ML-r2SCAN+rVV10 predicts that Si3Ge(112) [diamond structure (110)]/Cu3TaS4(110) (remark: this method failed a lab check) has a separation work of 1.18 J/m2.
ML-HSE06 + spin-orbit coupling gives ZnCdS (Zn content 56.25%)/In0.75Al0.25As0.0625P0.9375, (001) orientation, at the in-plane lattice constant of InP (remark: this method failed a lab check) a conduction band offset (In0.75Al0.25As0.0625P0.9375 relative to Zn0.5625Cd0.4375S) of 0.21 eV.
ML-HSE06, on the structure from r2SCAN+U predicts that Hf7TiIn2Ga2O22 (P-1) has an electronic contribution to the dielectric constant of 4.39.
ML-r2SCAN+rVV10 with HSE06 band edges gives the AlN(10−10)/CuPd(110) interface a ΦBn of 3.43 eV.
ML-r2SCAN+rVV10 gives Hf6C5Sb2 (Imm2, #44) an E_form of -0.92 eV atom⁻¹.
ML-r2SCAN with HSE06 band edges predicts that Ga-site Si (Si_Ga) in ordered GaAs0.5P0.5 (P-4m2, #115) (in the growth that favours it most) (remark: further charges may be stable) has a defect formation energy E^f for a mid-gap Fermi level of 0.39 eV.
ML-r2SCAN+rVV10 with HSE06 band edges gives R-3m KPrS2(0001) on P-421m BaSe3(100) (remark: 4f levels left out) a valence band offset (KPrS2 relative to BaSe3) of 1.09 eV.
ML-r2SCAN+rVV10 with HSE06 band edges predicts that a film of YInO3(10-10) on CuGaSe2(101) has a valence band offset (YInO3 relative to CuGaSe2) of -2.16 eV.
ML-DFT (r2SCAN) gives amorphous Si90La10 oxynitride with 17% N (remark: a learned potential made the glass) a predicted E_gap (incl. tail states) of 3.60 eV.
ML-DFT (r2SCAN) predicts that Mn4Al17 (C2/c, #15) has a predicted bandgap energy of 0.00 eV.
ML-r2SCAN+rVV10 predicts that amorphous Al0.6Hf0.24Si0.16O0.68N0.68 (remark: a learned potential made the glass) has a mass per unit volume of 5.11 g/cm³.
ML-r2SCAN+rVV10 predicts that the bixbyite-structured In2O3(110)/Zn(0001) interface (remark: this method failed a lab check) has an ideal work of separation (W_sep) of 1.19 J/m2.
ML-DFT (r2SCAN) gives Ag4GaAl2 (P3m1, #156) a resistivity ρ at 300 K of 9.1 uOhm cm.
ML-DFT (r2SCAN) gives Ag4HgTe5S2 (P1, #1) a modulus of elasticity in shear of 9.5 GPa.
ML-r2SCAN and r2SCAN+rVV10 gives ordered SnSe0.25S0.75 (Pm, #6) an ε(0) of 28.7.
ML-DFT (r2SCAN) predicts that the (021) surface of Hf2Zr20Al4Co3Mo (Cm) has an E_vac − EF of 3.59 eV.
ML-DFT (r2SCAN) gives ordered K0.5Cs0.5H (Cmcm, #63) (remark: without LO-TO splitting) a highest optical phonon frequency at Γ of 854 cm^-1.
ML-hybrid DFT (HSE06) gives the Zn self-interstitial (Zn_i) in ordered Cd0.2Zn0.8O (Pmn21, #31) (remark: further charges may be stable) a (1+/0) charge transition level above the VBM of 1.92 eV.
ML-DFT (r2SCAN) predicts that Zn5Cd (Cmmm, #65) has a bulk modulus B0 of 74 GPa.
ML-r2SCAN+rVV10 with HSE06 band edges predicts that Sb(0001)/1L ZrS2 (remark: this method failed a lab check) has a ΦBn of 0.25 eV.
ML-DFT (r2SCAN) predicts that a (101)-oriented Ag2ZnCoS3 surface (Cc, #9) has a surface energy γ of 0.45 J/m2.
ML-r2SCAN with hybrid band edges gives GaN covered by amorphous Lu0.6P0.4O1.9 (remark: a learned potential made the glass; this method failed a lab check) a ΔEc (barrier for electrons) of 3.14 eV.
ML-r2SCAN+rVV10 gives Sb(0001)/1L WSi2N4 an ideal work of separation (unrelaxed) of 0.25 J/m2.
ML-r2SCAN+U+rVV10 predicts that CoRhO2(SO4) (P1, #1) has a predicted bandgap energy of 0.12 eV.
an ML model of a learned potential predicts that amorphous (Sc2O3)0.429(SiO2)0.571 has a density (d) of 3.19 g/cm³.
ML-r2SCAN+rVV10 with HSE06 band edges gives CuMnAs(100) on rhombohedral Al2O3(0001) (remark: this method failed a lab check) a ΦBn of 4.46 eV.
ML-DFT (r2SCAN) gives Pd2ZrSb (P63/mmc, #194) an E_form of -0.74 eV atom⁻¹.
ML-DFT (r2SCAN) predicts that a (10-1)-oriented calcium disulphide surface (C2/c, #15) has a valence band maximum below the vacuum level of 5.24 eV.
ML-r2SCAN with HSE06 band edges predicts that the Mg self-interstitial (Mg_i) in MgHf2O2(PO4)2 (P21/c, #14) (in the growth that favours it most) (remark: further charges may be stable) has a defect formation energy E^f for a mid-gap Fermi level of 0.48 eV.
ML-r2SCAN on a learned potential's paths gives Sr migration by the vacancy mechanism in SrMoO4 (P21/c) (charge: 2, path: the easiest) an activation energy for migration of 1.59 eV.
ML-DFT (r2SCAN) predicts that a (0001)-oriented ordered LiBa0.5Sr0.5As0.5P0.5 surface (P3m1, #156) has a valence band maximum below the vacuum level of 2.45 eV.
ML-r2SCAN+rVV10 predicts that Ge2Te3 (C2/m, #12) has a CBM effective mass of 0.50 m_0.